Approximate values from a learned model for materials that may not exist (not simulated directly):

amorphous Al52Y48 oxynitride with 5% N; an ML model of a learned potential; mass per unit volume: 4.12 g/cm3
amorphous Si0.5La0.45Ta0.05O1.8; an ML model of a learned potential; mass per unit volume: 4.61 g/cm3
amorphous TiGeOx (Ti:Ge = 81:19); an ML model of a learned potential; mass per unit volume: 4.15 g/cm3
amorphous Se41Te59; an ML model of a learned potential; mass per unit volume: 5.28 g/cm3
amorphous Sc36Si29Al29Y6 oxide; an ML model of a learned potential; mass per unit volume: 3.18 g/cm3
amorphous Si65Al20Y15 oxynitride with 18% N; an ML model of a learned potential; mass per unit volume: 2.98 g/cm3
amorphous magnesium silicon strontium oxynitride (Mg0.56Si0.36Sr0.08O0.939N0.281); an ML model of a learned potential; mass per unit volume: 3.02 g/cm3
amorphous Al0.68Mg0.32O1.34; an ML model of a learned potential; mass per unit volume: 2.87 g/cm3
amorphous Si0.73Y0.12Ti0.09Ta0.06O1.97; an ML model of a learned potential; mass per unit volume: 2.88 g/cm3
amorphous silicon lanthanum magnesium oxynitride (Si0.78La0.16Mg0.06O1.218N0.428); an ML model of a learned potential; mass per unit volume: 3.29 g/cm3
amorphous Ge0.45Se0.44S0.11; an ML model of a learned potential; mass per unit volume: 4.35 g/cm3
amorphous silicon aluminum oxynitride (Si0.74Al0.26O1.528N0.228); an ML model of a learned potential; mass per unit volume: 2.45 g/cm3
amorphous Mg45Si29Sc26 oxide; an ML model of a learned potential; mass per unit volume: 3.07 g/cm3
amorphous Y0.35Si0.34Al0.31O1.67; an ML model of a learned potential; mass per unit volume: 3.57 g/cm3
amorphous Al53Si41La6 oxide; an ML model of a learned potential; mass per unit volume: 2.82 g/cm3
amorphous S0.48Ge0.42Te0.1; an ML model of a learned potential; mass per unit volume: 3.61 g/cm3
amorphous Si0.96Al0.04Ox; an ML model of a learned potential; mass per unit volume: 2.18 g/cm3
amorphous germanium aluminum lanthanum oxynitride (Ge0.75Al0.13La0.12O1.12N0.503); an ML model of a learned potential; mass per unit volume: 4.24 g/cm3
amorphous Si71Al21Er8 oxide; an ML model of a learned potential; mass per unit volume: 2.62 g/cm3
amorphous silicon aluminum oxynitride (Si0.9Al0.1O1.807N0.095); an ML model of a learned potential; mass per unit volume: 2.28 g/cm3
amorphous silicon aluminum titanium oxynitride (Si0.68Al0.22Ti0.1O1.519N0.247); an ML model of a learned potential; mass per unit volume: 2.51 g/cm3
amorphous Si0.79Sc0.17Ta0.04Ox; an ML model of a learned potential; mass per unit volume: 2.57 g/cm3
amorphous tellurium aluminum oxynitride (Te0.84Al0.16O1.021N0.599); an ML model of a learned potential; mass per unit volume: 4.58 g/cm3
amorphous As0.48Se0.34Te0.11Si0.07; an ML model of a learned potential; mass per unit volume: 4.28 g/cm3